{"compound": "C12H12CdS6", "space_group": "C2/c", "method": "ML-r²SCAN+rVV10", "bulk modulus [GPa]": 12.5}
{"compound": "SnAsS4", "space_group": "Cmce", "method": "ML-r²SCAN+rVV10", "bulk modulus [GPa]": 29.0}
{"compound": "Ba2Cu11Ag2Au5", "space_group": "P21212", "method": "ML-r2SCAN", "bulk modulus [GPa]": 97}
{"compound": "C8H3F2NO", "space_group": "P212121", "method": "ML-r2SCAN", "bulk modulus [GPa]": 10.5}